Surrogate-model predictions

- alpha-quartz SiO2 [P3221], Al on Si's site next to Zn on Si's site: estimated HSE06 association energy for Al_Si(-1) + Zn_Si(0) → Al_Si–Zn_Si(-1) 0.81 eV
- rutile SnO2, Ti_Sn-V_O complex: ML-estimated HSE06 association energy for Ti_Sn(0) + v_O(+2) → Ti_Sn–v_O(+2) 0.5 eV
- cubic BAs, Mg_B-Be_i pair: estimated HSE06 binding energy (positive if they attract) (between neutral defects) 0.33 eV
- o-HfO2 [Pca21], nearest-neighbour configuration of one Co atom in an interstitial position and O at an interstitial site: estimated HSE06 binding energy of the pair in charge state -3 0.38 eV
- monoclinic ZrO2, Sc_Zr substitutional defect and the Te_O substitutional defect side by side: estimated HSE06 binding energy (positive if they attract) (between neutral defects) 1.93 eV
- zinc-blende InP, Sn on the In site next to a Li_i interstitial: ML-predicted HSE06 energy released by the reaction Sn_In(+1) + Li_i(+1) + 2 e⁻ → Sn_In–Li_i(0) -0.3 eV
- θ-Al2O3 [C2/m], magnesium-on-aluminum substitution neighboring interstitial vanadium: estimated HSE06 association energy (Fermi level in the middle of the gap, positive = bound) 1.41 eV
- wurtzite AlN, first-neighbour pair formed by the Zr_Al substitutional defect and the K-on-Al substitution: ML-predicted HSE06 binding energy (positive if they attract) (K_Al(0) + Zr_Al(+1) → K_Al–Zr_Al(+1)) 0.5 eV